Surrogate-model predictions

{"formula": "Fm-3m NaBr(110) on Cc Cu2SiS3(010)", "xc": "ML-predicted r²SCAN+rVV10", "work of separation per unit area [J/m²]": 0.32}
{"formula": "Fm-3m TiN(100) on F-43m TiCoSb(100)", "xc": "ML-predicted r²SCAN+rVV10", "remark": "this method failed a lab check: work of separation", "work of separation per unit area [J/m²]": 2.07}
{"formula": "NiSi2 (110) (Fm-3m)/Si (100) (Fd-3m) stack", "xc": "ML-predicted r²SCAN+rVV10", "remark": "this method failed a lab check: work of separation", "work of separation per unit area [J/m²]": 1.72}
{"formula": "Ti8C5 (0001) (R-3m)/NdB6 (111) (Pm-3m) stack", "xc": "ML-predicted r²SCAN+rVV10", "work of separation per unit area [J/m²]": 3.95}
{"formula": "Co(0001) on Ti-ended CaTiO3(010) (orthorhombic perovskite structure)", "xc": "ML-predicted r²SCAN+rVV10", "remark": "this method failed a lab check: a work of adhesion's change between two substrates", "interface separation energy [J/m²]": 1.63}
{"formula": "I4/mcm W5Si3(100) on Fm-3m Pd(100)", "xc": "ML-predicted r²SCAN+rVV10", "work of separation per unit area [J/m²]": 4.14}
{"formula": "P63/mmc Ti2GaC(0001) on Pbam Ru5Si3(010)", "xc": "ML-predicted r²SCAN+rVV10", "work of separation per unit area [J/m²]": 5.2}
{"formula": "HfTe3 (001) (P21/m)/Ni3Sn4 (001) (C2/m) stack", "xc": "ML-predicted r²SCAN+rVV10", "work of separation per unit area [J/m²]": 1.06}
{"formula": "Fm-3m Ni(110) on Fd-3m Bi2Ir2O7(111)", "xc": "ML-predicted r²SCAN+rVV10", "work of separation per unit area [J/m²]": 2.49}
{"formula": "Pd (100) (Fm-3m)/Cu2HgSiTe4 (001) (I-42m) stack", "xc": "ML-predicted r²SCAN+rVV10", "remark": "this method failed a lab check: work of separation", "work of separation per unit area [J/m²]": 2.27}
{"formula": "Fm-3m TiN(100) on Imma Zn2SnO4(010) [spinel (110)]", "xc": "ML-predicted r²SCAN+rVV10", "remark": "this method failed a lab check: work of separation", "work of separation per unit area [J/m²]": 2.57}
{"formula": "Cu15Si4 (110) (I-43d)/Si3Ge (112) (P-4m2) [diamond structure (110)] stack", "xc": "ML-predicted r²SCAN+rVV10", "remark": "this method failed a lab check: work of separation", "work of separation per unit area [J/m²]": 2.54}